ML estimates for known or invented materials (not first-principles results):

[ML-r²SCAN+rVV10] non-crystalline InGeSeS (atomic ratio In:Ge:Se:S = 8:20:52:20) (remark: a learned potential made the glass): Young's modulus = 16.8 GPa